At the ML-r2SCAN level, Ba2ZnHfTe5 (Cmc2_1, orthorhombic) shows a r²SCAN energy gap without spin-orbit interaction of 0.4 eV.
At the ML-r2SCAN level, C5H6ClBrO5 (P1, triclinic) shows a r²SCAN energy gap without spin-orbit interaction of 4.3 eV.
According to ML-r2SCAN, C17Ba12ClNO2 (P-1) has a r²SCAN energy gap without spin-orbit interaction of 1.6 eV.
According to ML-r2SCAN, KCeF5 (P2_1/c, monoclinic) has a r²SCAN energy gap without spin-orbit interaction of 2.8 eV.
According to ML-r2SCAN, SrZrSi2O7 (P21/c) has a r²SCAN energy gap without spin-orbit interaction of 5.5 eV.
According to ML-r2SCAN, CuSb6N2H4SCl (Ima2, orthorhombic) has a r²SCAN energy gap without spin-orbit interaction of 0.7 eV.
At the ML-r2SCAN level, Cs3LiP2O7 (C222_1, orthorhombic) shows a r²SCAN energy gap without spin-orbit interaction of 5.5 eV.
At the ML-r2SCAN level, Tl4MnSe3 (I4/mcm, tetragonal) shows a r²SCAN energy gap without spin-orbit interaction of 0.6 eV.
At the ML-r2SCAN level, KCaInF6 (P-6) shows a r²SCAN energy gap without spin-orbit interaction of 6.1 eV.
At the ML-r2SCAN level, Ag2TiTeO6 (R3) shows a r²SCAN energy gap without spin-orbit interaction of 1.3 eV.
At the ML-r2SCAN level, CaGe(MnO3)2 (R-3, rhombohedral) shows a r²SCAN energy gap without spin-orbit interaction of 1.2 eV.
At the ML-r2SCAN level, C6H5FN2O4 (Pc, monoclinic) shows a r²SCAN energy gap without spin-orbit interaction of 3.5 eV.